According to ML-r2SCAN+rVV10, La2PdBi2 in #12 has a worst-axis resistivity scaling figure of merit ρ0 × λ of 334 ×10⁻¹⁶ Ω m².
At the ML-r²SCAN level, NbIr5Al4 in #123 shows a worst-axis resistivity scaling figure of merit ρ0 × λ of 18.5 ×10⁻¹⁶ Ω m².